Estimates from a network trained on simulations for possibly hypothetical materials.

1. rhombohedral NbFeCd2O6 in R3, rhombohedral, neutral oxygen vacancy (VO), μ_O at the O-rich limit: ML-r²SCAN+U formation enthalpy 4.2 eV